Within ML-r²SCAN+rVV10, Ba₇B₄S₁₃ in C2/c is found to have a hole effective mass mp* of 5.4 mₑ.
Within ML-DD-RSH-CAM, antisite nitrogen on the gallium sublattice (N_Ga) in gallium yttrium nitride (GaY₃N₄) in P2₁ (remark: further charges may be stable) is found to have an E(0/+) - E_VBM of 1.55 eV.
thorium tin carbide (Th₂SnC₂) in C2/c was studied in ML-r2SCAN meta-GGA, where its bulk resistivity at room temperature equals 56 μΩ cm.
Within ML-r²SCAN+rVV10 with HSE06 band edges, nickel incorporated on the zinc sublattice (Ni_Zn) in zinc gallium telluride (ZnGa₂Te₄) in I4̄ (remark: further charges may be stable) is found to have an E(-/0) - E_VBM of 0.95 eV.
Within ML-r²SCAN+rVV10, glassy Hf₀.₄₆Si₀.₄₂Ti₀.₀₇Ta₀.₀₅O₂.₀₂₅ (remark: a learned potential made the glass) is found to have an energy of formation ΔEf of -3.30 eV per atom.
silver phosphide (Ag₃P₁₁) in Cm was studied in ML-r²SCAN and r²SCAN+rVV10, where its electronic contribution to the dielectric constant equals 11.0.
The (0001) surface of Nd4N2Br3 in P-3m1 was studied in ML-r²SCAN+rVV10, where its WF equals 4.21 eV.
La₃Th₂As₄Ir₃Pt₃ in P3̄m1 was studied in ML-r2SCAN meta-GGA, where its elastic shear modulus equals 42.5 GPa.
a VPd₃/Si(111) Schottky junction was studied in ML-r2SCAN meta-GGA, where its interfacial energy equals -0.98 J/m^2.
Within ML-r²SCAN+U, Ba₄SrMn₅V₃O₂₁ in P6₃mc is found to have a bulk elastic modulus of 105 GPa.
Within ML-r²SCAN+rVV10, amorphous Ga16Se60S24 (remark: a learned potential made the glass) is found to have a volumetric mass density of 3.88 g cm⁻³.
Within ML-r2SCAN meta-GGA, In in Ag at 450 K is found to have a segregation free energy at grain boundaries (ΔF_seg) of -0.14 eV.
LiAsO₃ in R3̄ was studied in ML-r2SCAN meta-GGA, where its ε(0) equals 9.5.
Within ML-HSE06+SOC, AlAs/Ge₀.₈₇₅Si₀.₁₂₅, (001) orientation, at the in-plane lattice constant of GaAs (remark: this method failed a lab check) is found to have a conduction-band offset (second layer minus the first layer) of 0.04 eV.
Within ML-r²SCAN+rVV10 with HSE06 band edges, β-Mo₂N(101)/tetragonal Si₃Ge(210) [diamond structure (310)] (remark: this method failed a lab check) is found to have a ΦBn of 0.49 eV.
Within ML-r²SCAN+rVV10 with HSE06 band edges, fluorine incorporated on the tellurium sublattice (F_Te) in ordered Hg₀.₁₂₅Cd₀.₈₇₅Te in F4̄3m (in the growth that favours it most) (remark: further charges may be stable) is found to have a defect formation enthalpy with the Fermi energy at midgap of 1.39 eV.
Within ML-r2SCAN meta-GGA, the (110) TaAs₂PO₂ surface in P2 is found to have a surface energy per unit area of 0.41 J/m^2.
Within ML-r²SCAN+rVV10, CuSbO₃F in Cm is found to have an elastic shear modulus of 47.8 GPa.
Within ML-r2SCAN meta-GGA, barium aluminum oxide (BaAl₂O₄) in Fd3̄m is found to have an elastic shear modulus of 33.8 GPa.
Cu₃Y₄(VO₄)₆ in P1̄ was studied in ML-r²SCAN+U, where its elastic shear modulus equals 44.5 GPa.
Within ML-HSE06 hybrid DFT, barium aluminum iron germanide (Ba₇AlFe₁₄Ge₁₈) in I4̄m2 is found to have an estimated band gap of 0.00 eV.
The Cr–V antisite pair in chromium vanadium oxide (Cr₁₂VO₂₀) in I23 (charge: 0) was studied in ML-r²SCAN+U, where its formation energy of a pair of neighbouring anti-site defects equals 1.18 eV.
Within ML-r2SCAN meta-GGA, a neutral S vacancy in Li3GeS3 in C2/m (S-rich) is found to have a formation energy of 1.92 eV.
Within ML-r2SCAN meta-GGA, sodium palladium gold fluoride (NaPdAu₄F₁₄) in Pccm (remark: without LO-TO splitting) is found to have a maximum zone-center phonon frequency (no LO-TO splitting) of 599 1/cm.
P-31m SrSb2O6(10-12) on I41/amd Mg2NF(101) was studied in ML-r²SCAN+rVV10 (remark: this method failed a lab check), where its work of separation per unit area equals 1.61 J/m^2.
the Sr-Pd-Sn compound SrPd₅Sn₂ in Immm was studied in ML-r2SCAN meta-GGA, where its elastic shear modulus equals 31.2 GPa.
a Pt₂Si/InAlP₂(001) Schottky junction was studied in ML-r2SCAN meta-GGA, where its interfacial energy equals 0.71 J/m^2.
A (0001) slab of Cs-Rb-Ag compound CsRbAg in R3m was studied in ML-r2SCAN meta-GGA, where its surface energy per unit area equals 0.05 J/m^2.
the cubic Rb₂PtCl₆(110)/orthorhombic KCuO₂(010) interface, fit 2 was studied in ML-r²SCAN+rVV10 (remark: this method failed a lab check), where its work of separation per unit area equals 0.22 J/m^2.
GaAs0.8125P0.1875/Al0.25Ga0.75As0.875P0.125 on InP(001) was studied in ML-HSE06+SOC (remark: this method failed a lab check), where its conduction-band offset (second layer minus the first layer) equals 0.18 eV.
Within ML-r2SCAN meta-GGA, a (001) slab of strontium plutonium oxide (Sr₂PuO₅) in Pnma (from the bulk band edges) is found to have an IP of 3.85 eV.
Rb₂Lu₂MgHF₉ in R3̄c was studied in ML-HSE06 hybrid DFT, where its estimated band gap equals 7.15 eV.